Estimates, from a fitted model

# ML-estimated fusion temperature [kelvin]; ML-estimated hardness [HV]; ML-estimated Debye temperature [K]
InCl₃ (indium(III) chloride): 681 69 166
Zr₀.₉₂C₀.₀₈H₃.₁: 1186 573 532
TeRe2S6: 1109 331 221
CrFe₃P₄: 1487 977 622
CaBrI: 1024 59 148
Ag₂Br₃Cs: 623 38.6 103
F₄Li₂Pt: 876 258 309
Ga₂₆Mo₉Yb: 1405 528 358